# Neural-network predictions for real and hypothetical materials

In0.5625Al0.1875Ga0.25As0.625P0.375/MgS on a (001) InP substrate by ML-HSE06 with spin–orbit coupling (remark: this method failed a lab check) -> hole barrier from In0.5625Al0.1875Ga0.25As0.625P0.375 into MgS 2.10 eV
monoclinic Y5W2O12 (C2, No. 5), Y vacancy (V_Y) diffusion, ion charge: 3, path: the easiest by ML-HSE06 on a learned potential's paths -> migration barrier 2.85 eV
crystalline AgCu electrode on amorphous HfO2 by ML-DFT (r2SCAN) (remark: a learned potential made the glass; this method failed a lab check) -> effective metal work function 4.18 eV
amorphous Ni60Si28Mg12 oxynitride with 25% N by an ML model of a learned potential -> ρ 3.51 g/cm³
rhombohedral Sc2SiP2 (R-3m, No. 166) by ML-r²SCAN+rVV10 -> modulus of elasticity in shear 56 GPa
orthorhombic Mg3Mn2O7 (Cmc21, No. 36) by ML-r²SCAN+U (remark: without LO-TO splitting) -> highest optical phonon frequency at Γ 747 cm⁻¹
amorphous Zn63Ag20Mg17 oxide by ML-r²SCAN+rVV10 (remark: a learned potential made the glass) -> Young's modulus of elasticity 84 GPa
Rb2ZrAs2 (Ibam) by ML-r²SCAN+rVV10 (remark: without LO-TO splitting) -> highest optical phonon frequency at Γ 292 cm⁻¹
Pnnm CuSe2(101) on P42/mmc PtS(101) by ML-r²SCAN+rVV10 with HSE06 band edges (remark: this method failed a lab check) -> n-type Schottky barrier height 0.97 eV
Zr29.4Bi4.8O65.9 glass by ML-r²SCAN with HSE06's shift (remark: a learned potential made the glass; this method failed a lab check) -> estimated Eg (Tauc) 4.40 eV
B23.5Si7.7Y7.3O61.5 glass by ML-DFT (r2SCAN) (remark: a learned potential made the glass) -> ε(0) 6.42
a-SiO2/a-HfO2 interface with Na–Hg oxide interlayer (cation ratio 75:25) by ML-DFT (r2SCAN) (remark: a learned potential made the glass; this method failed a lab check; the HfO2 is largely crystalline) -> threshold-voltage change (ΔVTH) -1.532 V
GaAs/SiGe (Ge fraction 0.875) on a (001) Si0.25Ge0.75 substrate by ML-HSE06 with spin–orbit coupling (remark: this method failed a lab check) -> electron barrier from GaAs into Si0.125Ge0.875 0.05 eV
orthorhombic BiB4N4 (Pca21, No. 29) by ML-DFT (r2SCAN) -> modulus of elasticity in shear 73 GPa
orthorhombic LaNb3O8 (Pmma, No. 51) by ML-DFT (r2SCAN) -> plasma frequency 2.32 eV
tetragonal Cs3Sr2Cl7 (I4/mmm, No. 139), (103)-oriented surface by ML-r²SCAN+rVV10 -> E_surf 0.30 J/m^2
Y3Nb electrode on amorphous HfO2, interfacial oxygen 4.5 nm⁻² by ML-DFT (r2SCAN) (remark: a learned potential made the glass; this method failed a lab check) -> effective metal work function 3.32 eV
Ga16.4In15.2Zn10.5O57.9 glass by ML-r²SCAN+rVV10 (remark: a learned potential made the glass) -> Young's modulus of elasticity 105 GPa
triclinic BaSbSe2Cl (P-1, No. 2), (012)-oriented surface, from the bulk band edges by ML-r²SCAN+rVV10 -> ionization potential (IP) 5.48 eV
SbTa on amorphous ZrO2 with 4.5 O/nm² between them by ML-DFT (r2SCAN) (remark: a learned potential made the glass) -> work of separation W_sep without relaxation 2.25 J/m^2
tetragonal NaSbN2 (I-42d, No. 122) by ML-DD-r²SCANH -> estimated electronic band gap 2.96 eV
Li5AgV2Te8 (P-42m) by ML-DFT (r2SCAN) -> formation enthalpy -0.67 eV atom⁻¹
Ca8CoSi3Pd8Au2 (Cmcm) by ML-DFT (r2SCAN) -> bulk modulus K 79 GPa
tetragonal Cu2ZnSiS4 (I-42m, No. 121), Al replacing Zn (AlZn) by ML-DD-RSH-CAM (remark: further charges may be stable) -> ε(1+/0) − Ev 2.88 eV
hexagonal Sr3InN3 (P63/m, No. 176) by ML-DFT (r2SCAN) -> formation enthalpy -0.64 eV atom⁻¹
hexagonal Cs3NbF8 (P63mc, No. 186) by ML-DFT (r2SCAN) -> modulus of elasticity in shear 8.4 GPa
orthorhombic CoNiPd26S6 (Pmn21, No. 31) by ML-hybrid DFT (HSE06) -> estimated electronic band gap 0.00 eV
monoclinic SrAcFeMoO6 (P21/m, No. 11) by ML-r²SCAN+U -> formation enthalpy -2.73 eV atom⁻¹
Fe(110) deposited on W2B(101) by ML-r²SCAN+rVV10 (remark: this method failed a lab check) -> work of separation 5.02 J/m^2
SrCa4Te5 (I4/mmm) by ML-r²SCAN+rVV10 -> formation enthalpy -1.94 eV atom⁻¹
orthorhombic Na2CuVTe4 (Fddd, No. 70), neutral Cu vacancy (Vac_Cu), Cu-rich limit by ML-r²SCAN+rVV10 -> formation energy E_f 0.99 eV
triclinic C16H18Pd4Br4N6 (P-1, No. 2) by ML-r²SCAN+rVV10 -> hole effective mass 7.2 m₀